A fitted model's guesses for real and hypothetical materials

a-Ag11P9Te37S43 / ML-r²SCAN with HSE06's shift (remark: a learned potential made the glass; this method failed a lab check) / predicted E_g (Tauc) 0.74 eV